Read every value below as a machine-learned estimate of what the stated method would give, not as a calculation or measurement. Some random noise has been added.

As for a Ta–Cl defect pair (Taᵢ–Clᵢ) in hexagonal La₂O₃ (P3̄m1, No. 164), the binding energy Eb for neutral pair from neutral constituents (positive if bound) with ML-predicted HSE06 comes out at 4.39 eV.
The short answer is that the ML-predicted HSE06 neutral-pair binding energy (positive when the pair is more stable than its separate neutral parts) for a single germanium atom replacing Te adjacent to one iron atom adsorbed on the sheet in single-layer MoTe2 is 1.30 eV.
The ML-predicted HSE06 binding energy of the complex (neutral defects, positive if bound) for the complex formed by substitutional silver on the germanium site and niobium at an interstitial site (Ag_Ge–Nb_i) in α-quartz germanium(IV) oxide is about 8.89 eV.
Note that the ML-predicted HSE06 Eb for neutral defects (positive means attraction) for a Cd-on-Al substitution complexed with a Ti-on-Al substitution in rhombohedral lanthanum aluminate (R-3c) is 3.8 eV.
In this work, the pair stabilization energy (energy saved by combining two neutral defects into a neutral complex) for single-layer MoSe2 with a single nitrogen adatom sitting right next to oxygen substituting for Se at the ML-predicted HSE06 level is -0.1 eV.
In the ML-predicted HSE06 description of one zirconium atom adsorbed on the sheet paired with an adsorbed niobium atom at nearest-neighbour distance in single-layer MoSe2 (remark: all defects neutral), the defect-defect binding energy is about 2.0 eV.
With exchange and correlation described by ML-predicted HSE06, the pair binding strength (energy by which the neutral pair lies below its separate neutral constituents) for a complex of substitutional phosphorus on the S site and a vacancy left by a missing W atom at nearest-neighbour separation in single-layer WS2 is about 1.2 eV.
In ML-predicted HSE06, the E_bind (neutral pair from neutral constituents, energy cost of separating the pair) associated with S on O's site next to interstitial Co in wurtzite ZnO (P63mc) is 0.22 eV.
In the ML-predicted HSE06 description of Sn on Sr's site next to Te on O's site in tetragonal SrTiO3 (I4/mcm), the pair binding energy for neutral defects (> 0 is attractive) is about 1.3 eV.
Estimated binding energy (positive if they attract) (between neutral defects) for C replacing Zn paired with Fe at an interstitial site in ZnSe (ML-predicted HSE06): 4.27 eV.
System: the nitrogen–ruthenium complex (N_i–Ru_i) in 3C-GaP; functional: ML-predicted HSE06; pair binding energy (neutral defects, positive if bound): 2.4 eV.
For the binding energy (positive if they attract) (between neutral defects) for chlorine at an interstitial site neighboring boron at an interstitial site (Cl_{i}–B_{i}) in ZnTe (F-43m), the ML-predicted HSE06 value is about 3.0 eV.
Density functional theory with ML-predicted HSE06 puts the association energy (energy cost of separating the pair) for neutral pair from neutral constituents for N_i-Ni_B in cubic boron arsenide (No. 216) at 1.2 eV.
ML-predicted HSE06 puts the pair binding energy for neutral pair from neutral constituents (> 0 is attractive) for interstitial C next to interstitial N in beta-Si3N4 (P63/m) at about 4.6 eV.
ML-predicted HSE06 | the complex formed by Ni in an interstitial position and a P substitutional on C (Ni_{i}–P_{C}) in zinc blende SiC | binding energy for neutral defects (energy released on pairing) | about 0.45 eV
For the O self-interstitial next to Ag on the Si site in zircon-type ZrSiO₄, the binding energy (positive if they attract) (between neutral defects) expected from ML-predicted HSE06 is 1.38 eV.
Within the ML-predicted HSE06 approximation, the binding energy (energy cost of separating the pair) for neutral pair from neutral constituents for a complex of a Sc-for-In substitution and an interstitial Cr atom in bixbyite In2O3 (No. 206) takes the value 0.9 eV.
Within the ML-predicted HSE06 approximation, the pair binding energy (energy released on pairing) for neutral defects for the O–Zr complex (O_i–Zr_i) in cubic scandium(III) oxide takes the value 6.0 eV.
